Rough figures, taken from calculations and perturbed at random.

Note on Be on Ga's site next to C on As's site in CuAu-I ordered InGaAs2 (P-4m2, an ordered alloy): binding energy E$_{b}$ (Fermi energy at the conduction band edge, energy released on pairing) with approximate HSE is -0.7 eV.
Within approximate r²SCAN, the binding energy E$_{b}$ (F$_\text{i}^{•}$ + F$_\text{i}^{•}$ → (F$_\text{i}$-F$_\text{i}$)$^{••}$, energy released on pairing) for the F$_\text{i}$–F$_\text{i}$ complex in c-elemental silicon comes to about -0.25 eV.
The binding energy E$_{b}$ (C$_\text{i}^{×}$ + C$_\text{i}^{×}$ → (C$_\text{i}$-C$_\text{i}$)$^{×}$, energy released on pairing) for the C$_\text{i}$–C$_\text{i}$ complex in diamond (carbon), according to approximate r²SCAN, is about 6.26 eV.
Going by approximate HSE, the binding energy E$_{b}$ (Fermi level at the host's own trapped hole's level, energy released on pairing) for the Fe$_\text{Ga}$–Zr$_\text{Ga}$ complex in β-gallia (C2/m, #12) should be about -0.56 eV.
If approximate r²SCAN is used for the Ga$_\text{In}$–V$_\text{In}$ complex in bixbyite indium sesquioxide, the resulting binding energy E$_{b}$ (Ga$_\text{In}^{×}$ + V$_\text{In}$′ → (Ga$_\text{In}$-V$_\text{In}$)′, energy released on pairing) is about 0.61 eV.
Approximate HSE binding energy E$_{b}$ (Na$_\text{Zn}$′ + V$_\text{S}^{×}$ → (Na$_\text{Zn}$-V$_\text{S}$)′, energy released on pairing) for the Na$_\text{Zn}$–V$_\text{S}$ complex in sphalerite (zinc(II) sulfide): 1.12 eV.
The binding energy E$_{b}$ (Fermi energy at the conduction band edge, energy released on pairing) that approximate HSE assigns to the Al$_\text{In}$–H$_\text{i}$ complex in cubic indium sesquioxide is -0.2 eV.
The approximate r²SCAN binding energy E$_{b}$ (Ge$_\text{Si}^{×}$ + N$_\text{O}^{×}$ → (Ge$_\text{Si}$-N$_\text{O}$)$^{×}$, energy released on pairing) for the Ge$_\text{Si}$–N$_\text{O}$ complex in quartz (silicon dioxide) (P3$_{2}$21, #154) is 0.4 eV.
